Machine-learning estimates, not calculations

- K₃OI(100) [Pm-3m] on top of HfO₂(100) [Pca2₁]: surrogate r2SCAN+rVV10 work per unit area to separate the interface into two free surfaces 2 J/m^2